Estimates, from a fitted model

# ML-estimated index of refraction; ML-estimated volume per atom [Å³]; ML-estimated heat of formation [eV/atom]; ML-estimated Debye temperature [K]; ML-estimated energy gap [eV]
BiClNiO₂ is 2.24, 16.07, -1.25, 250, 2.41
Ge₃Mn₃O₂₃Sr₄V₄ is 1.96, 12.98, -2.57, 420, 2.18
CsNa2H6N3 is 1.59, 12.92, -0.33, 290, 3.36
B₆Ge₁₆S₅₁Sr₁₀ is 2.28, 22.4, -1.00, 280, 3.18
Cs₂Mo₃O₁₂Se is 2.00, 16.36, -1.91, 250, 3.13
Ca₃SbSe₃Tm is 2.84, 27.0, -1.90, 280, 1.73
Ba₃BrFeO₄ is 1.95, 20.5, -2.66, 260, 2.49
F₃H₄MgP is 1.50, 10.55, -1.65, 400, 7.64
K2AlTlF6 is 1.48, 16.24, -3.15, 280, 6.11
NdFeMoO6 is 2.17, 13.23, -2.48, 380, 1.99
NaRbH4MoO6 is 1.60, 13.31, -1.61, 280, 4.40
H₆N₂O₂Pt is 1.81, 9.02, -0.50, 280, 3.03
Ca₀.₉₇Sr₀.₀₆Mn₀.₈₄Mg₀.₁₁₅Fe₀.₀₁₅C₂O₆ is 1.69, 11.12, -2.20, 500, 4.50
F₄Li₂Ni [I4/mmm, #139] is 1.42, 10.05, -2.79, 520, 5.66
F₁₃K₃Ni₅ is 1.47, 13.10, -2.50, 420, 5.22
Ca₂ISb is 2.59, 34.5, -1.46, 220, 2.27
Cr0.04Mo0.96F6 is 1.54, 14.44, -2.47, 210, 4.11
Sr2La2Si2Sn2O13 is 1.83, 13.75, -3.10, 440, 4.75
B₄BrH₂O₈Pr is 1.71, 11.35, -2.50, 430, 5.85